Ni(111) on BiOCl(001) (matlockite structure)
functional: ML-r2SCAN+rVV10 with HSE06 band edges
n-type Schottky barrier height: -0.09 eV

Sn(100) on a Ta3N5(011) substrate
functional: ML-r2SCAN+rVV10 with HSE06 band edges
n-type Schottky barrier height: 0.00 eV

Au(111) on KBr(110) (rock salt structure)
functional: ML-r2SCAN+rVV10 with HSE06 band edges
n-type Schottky barrier height: 3.06 eV

Cr(110) on a KBr(001) substrate
functional: ML-r2SCAN+rVV10 with HSE06 band edges
n-type Schottky barrier height: 1.41 eV

Pt(001) on an Al2SiO5(101) substrate
functional: ML-r2SCAN+rVV10 with HSE06 band edges
n-type Schottky barrier height: 3.63 eV

Ta(110) on a LiYF4(112) substrate
functional: ML-r2SCAN+rVV10 with HSE06 band edges
n-type Schottky barrier height: 3.61 eV

Bi(0001) on an AlF3(10−10) substrate
functional: ML-r2SCAN+rVV10 with HSE06 band edges
n-type Schottky barrier height: 2.06 eV

TiN(001) on a SrMoO4(112) substrate
functional: ML-r2SCAN+rVV10 with HSE06 band edges
n-type Schottky barrier height: 0.49 eV

Nb(110) on a corundum-type Ga2O3(0001) substrate
functional: ML-r2SCAN+rVV10 with HSE06 band edges
n-type Schottky barrier height: 0.69 eV

Be(0001) on YVO4(100) (zircon structure)
functional: ML-r2SCAN+rVV10 with HSE06 band edges
n-type Schottky barrier height: 0.41 eV

Fe(110) on CaMoO4(001) (scheelite structure)
functional: ML-r2SCAN+rVV10 with HSE06 band edges
n-type Schottky barrier height: 0.69 eV

Au(001) on a SrHfO3(001) substrate
functional: ML-r2SCAN+rVV10 with HSE06 band edges
n-type Schottky barrier height: 2.77 eV

Ni(001) on a LiTaO3(10−10) substrate
functional: ML-r2SCAN+rVV10 with HSE06 band edges
n-type Schottky barrier height: 1.47 eV

Cu(001) on a rutile-type TiO2(101) substrate
functional: ML-r2SCAN+rVV10 with HSE06 band edges
n-type Schottky barrier height: 0.42 eV

Cu3Au(111) on HfGeO4(001) (scheelite structure)
functional: ML-r2SCAN+rVV10 with HSE06 band edges
n-type Schottky barrier height: 1.84 eV

Pb(111) on SrF2(110) (fluorite structure)
functional: ML-r2SCAN+rVV10 with HSE06 band edges
n-type Schottky barrier height: 3.95 eV

CoAl(110) on a CaTiO3(100) substrate
functional: ML-r2SCAN+rVV10 with HSE06 band edges
n-type Schottky barrier height: 0.15 eV

Rh(111) on ZrSiO4(100) (zircon structure)
functional: ML-r2SCAN+rVV10 with HSE06 band edges
n-type Schottky barrier height: 2.47 eV

Pd(001) on a WO3(001) substrate
functional: ML-r2SCAN+rVV10 with HSE06 band edges
n-type Schottky barrier height: 0.33 eV

Cu(111) on a CaMoO4(112) substrate
functional: ML-r2SCAN+rVV10 with HSE06 band edges
n-type Schottky barrier height: 0.74 eV

Pd(001) on an YTaO4(−111) substrate
functional: ML-r2SCAN+rVV10 with HSE06 band edges
n-type Schottky barrier height: 2.40 eV

NiAl(110) on TiO2(100) (rutile structure)
functional: ML-r2SCAN+rVV10 with HSE06 band edges
n-type Schottky barrier height: 0.29 eV

TiAl(101) on NaTaO3(001) (orthorhombic perovskite structure)
functional: ML-r2SCAN+rVV10 with HSE06 band edges
n-type Schottky barrier height: -0.04 eV

Ag(111) on a Nb2O5(111) substrate
functional: ML-r2SCAN+rVV10 with HSE06 band edges
n-type Schottky barrier height: 0.53 eV

Cd(0001) on an AlN(11−20) substrate
functional: ML-r2SCAN+rVV10 with HSE06 band edges
n-type Schottky barrier height: 2.71 eV

Sc(0001) on a Sr-terminated SrZrO3(101) substrate
functional: ML-r2SCAN+rVV10 with HSE06 band edges
n-type Schottky barrier height: 0.64 eV

Sb(0001) on an AlF3(01−12) substrate
functional: ML-r2SCAN+rVV10 with HSE06 band edges
n-type Schottky barrier height: 1.79 eV

Rh(111) on a 4H-type SiC(11−20) substrate
functional: ML-r2SCAN+rVV10 with HSE06 band edges
n-type Schottky barrier height: 1.76 eV

Ni(111) on Mg2SiO4(100) (olivine structure)
functional: ML-r2SCAN+rVV10 with HSE06 band edges
n-type Schottky barrier height: 3.57 eV

Ni(111) on a MgO(001) substrate
functional: ML-r2SCAN+rVV10 with HSE06 band edges
n-type Schottky barrier height: 3.54 eV

Tl(0001) on a NaTaO3(120) substrate
functional: ML-r2SCAN+rVV10 with HSE06 band edges
n-type Schottky barrier height: -0.12 eV

V(110) on a BaO-terminated BaTiO3(001) substrate
functional: ML-r2SCAN+rVV10 with HSE06 band edges
n-type Schottky barrier height: -0.06 eV